Machine-learning estimates, not calculations

## NbAs2(001) on Mo2C(010)
ML-predicted r²SCAN+rVV10 results
W_sep: 4.05 J m-2